Compound & Space group & Method & Shear modulus μ [GPa] \\
\hline
Pd5Pt8Ir15 & R-3m & ML-r2SCAN meta-GGA & 126 \\